* Rh₂Zn₉Zr₃Ba₂ (space group C2/c): ML-r2SCAN opaque-surface solar absorptance α_sol 41 %
* Pd3AuZn (space group C2/c): ML-r2SCAN opaque-surface solar absorptance α_sol 35 %
* RuCoMnNb (space group F-43m): ML-r2SCAN opaque-surface solar absorptance α_sol 43 %
* Al₃AgCa (space group I4mm): ML-r2SCAN opaque-surface solar absorptance α_sol 38 %
* Bi₂Cr₂ScO₄La₂ (space group I4/mmm): ML-r²SCAN+rVV10 opaque-surface solar absorptance α_sol 67 %
* GaAgLa₃ (space group Cmcm): ML-r2SCAN opaque-surface solar absorptance α_sol 37 %
* dicalcium stannide (space group P6₃/mmc): ML-r2SCAN opaque-surface solar absorptance α_sol 52 %
* GaPd₅As (space group P4/mmm): ML-r2SCAN opaque-surface solar absorptance α_sol 37 %
* AgPd₄V (space group Pmmm): ML-r2SCAN opaque-surface solar absorptance α_sol 33 %
* MgYPd4Ga2 (space group P-6m2): ML-r2SCAN opaque-surface solar absorptance α_sol 31 %
* Cu₂Rh₃Mo₃ (space group Pmmm): ML-r2SCAN opaque-surface solar absorptance α_sol 31 %
* ordered NiGa₀.₅Al₁.₅ (space group C222₁): ML-r2SCAN opaque-surface solar absorptance α_sol 41 %
* Ni5BiMo4 (space group P4/mmm): ML-r2SCAN opaque-surface solar absorptance α_sol 33 %
* In₄Mg₂CaBa (space group R-3m): ML-r2SCAN opaque-surface solar absorptance α_sol 34 %
* Sc₄Y₃As₄O₂ (space group I4/mmm): ML-r2SCAN opaque-surface solar absorptance α_sol 59 %
* Pd₂Ba₃Ge₄ (space group C2/m): ML-r2SCAN opaque-surface solar absorptance α_sol 53 %
* hexagonal Re₂U: ML-r2SCAN opaque-surface solar absorptance α_sol 33 %
* SnPd₃Ba₂ (space group R-3m): ML-r2SCAN opaque-surface solar absorptance α_sol 46 %
* Pb₃Zr₅O (space group P6₃/mcm): ML-r2SCAN opaque-surface solar absorptance α_sol 49 %
* PdBi₄Sn₁₆Zn (space group P3): ML-r2SCAN opaque-surface solar absorptance α_sol 26 %
* Sn₃InMgYLa₃ (space group Cmcm): ML-r2SCAN opaque-surface solar absorptance α_sol 49 %
* Pt₅Ta₂Ge (space group Pbam): ML-r2SCAN opaque-surface solar absorptance α_sol 45 %
* PdCo₂Sc₄ (space group R-3m): ML-r2SCAN opaque-surface solar absorptance α_sol 45 %
* PuInCa₄P₂ (space group P-6m2): ML-r²SCAN+rVV10 opaque-surface solar absorptance α_sol 62 %